# Output of a DFT surrogate for materials that may not exist (not first-principles results)

Calculations on Na (110) in contact with Ta-terminated aluminium diboride-type TaB2 (0001) with ML-r2SCAN+rVV10 (remark: this method failed a lab check) yield a work of separation of 1.5 J/m².